Compound & Symmetry & System & Theory & Result \\
\hline
tetragonal Au$_{2}$Mo$_{6}$NO & #123 & - & ML-DFT (r2SCAN) & density of states at the Fermi level 0.60 per eV per atom \\
Ga2Al7Ge & P-4m2 & - & ML-DFT (r2SCAN) & lateral contraction ratio ν 0.373 \\
tetragonal AsMg$_{6}$Pt & #139 & - & ML-DFT (r2SCAN) & minimum plasma energy ħω_p 4.27 eV \\
monoclinic Lu$_{6}$N$_{2}$S$_{4}$Sb$_{13}$ & #12 & - & ML-r2SCAN+rVV10 & bandgap calculated with spin–orbit coupling (SOC) 0.00 eV \\
orthorhombic Au$_{2}$Ge$_{2}$Zr$_{5}$ & #64 & - & ML-DFT (r2SCAN) & lowest plasmon frequency 15.6 eV \\
tetragonal InO$_{8}$P$_{2}$Sc & #119 & evaluated at temperature T = 300 K & ML-DFT (r2SCAN) & lattice thermal conductivity κ$_{L}$ for 100 nm grains 6.5 W m-1 K-1 \\
monoclinic RhSr$_{2}$Zn$_{2}$ & #12 & - & ML-DFT (r2SCAN) & Pugh's ratio B/G 2.24 \\
monoclinic FrK$_{3}$Mg$_{2}$Sn$_{2}$ & #6 & - & ML-r2SCAN shifted to the HSE06 gap & estimated onset energy in excess of the band gap E$_{g}$ 0.393 eV \\
orthorhombic INZr & #59 & evaluated at temperature T = 300 K & ML-r2SCAN+rVV10 & median mean free path (MFP) of heat-conducting phonons 21.8 nm \\
In3PaBr7 & Cm & - & ML-r2SCAN+rVV10 & estimated minimum vertical gap between the valence and conduction bands 1.02 eV \\
tetragonal CaNRh$_{4}$ & #123 & - & ML-DFT (r2SCAN) & longitudinal speed of sound 5.65 km/s \\
monoclinic AgCl$_{5}$RbZn & #15 & - & ML-r2SCAN+rVV10 & atomisation energy per atom 2.82 eV per atom \\
monoclinic PdTa$_{2}$Zn$_{2}$ & #15 & - & ML-DFT (r2SCAN) & interband imaginary permittivity ε″ at 3 eV 15.0 \\
tetragonal B$_{2}$CCu$_{2}$NY$_{2}$ & #99 & - & ML-DFT (r2SCAN) & interband imaginary permittivity ε″ at 3 eV 7.08 \\
tetragonal GaRh$_{5}$Te$_{2}$ & #139 & - & ML-r2SCAN+rVV10 & DOS at the Fermi level 0.588 per eV per atom \\
triclinic IrO$_{16}$Zr$_{7}$ & #1 & - & ML-DFT (r2SCAN) & c$_{V}$(298 K) 0.413 kJ/(kg K) \\